At the ML-DFT (r2SCAN) level, Ag3 Al1 Cu7 In9 Y2 (P4/mmm) shows an intraband plasma frequency of 5.14 eV. According to ML-DFT (r2SCAN), Al1 Ga2 Rh4 Sn1 (R-3m) has an intraband plasma frequency of 4.86 eV.